Surrogate-model predictions

ML-predicted r²SCAN+rVV10 predicts that P42/mnm IrO2(100) on P-3m1 CaMg2N2(0001) (remark: this method failed a lab check: work of separation) has a work of separation of 1.85 J/m². ML-predicted r²SCAN+rVV10 gives a cubic Laves phase HfMo₂(110)/α-SnWO₄(010) stack (remark: this method failed a lab check: work of separation) a work of separation of 2.25 J/m². ML-predicted r²SCAN+rVV10 gives a cuprite Cu₂O(111)/rhombohedral B₆P(01-12) stack a work of separation of 2.87 J/m². ML-predicted r²SCAN+rVV10 gives a rhombohedral InF₃(10-14)/orthorhombic antiperovskite Ba₃GeO(010) stack a work of separation of 1.87 J/m². ML-predicted r²SCAN+rVV10 predicts that a cubic LaMg₂(111)/cubic YB₁₂(111) stack has a work of separation of 4.52 J/m². ML-predicted r²SCAN+rVV10 gives a WC-type ZrTe(11-20)/tetragonal MoSi₂(001) stack a work of separation of 2.07 J/m². ML-predicted r²SCAN+rVV10 predicts that a bcc Na(110)/hexagonal Zr(0001) stack has a work of separation of 1.3 J/m². ML-predicted r²SCAN+rVV10 predicts that P21/c Ba3P14(010) on P42/mnm Bi2MgO6(110) has a work of separation of 3.02 J/m².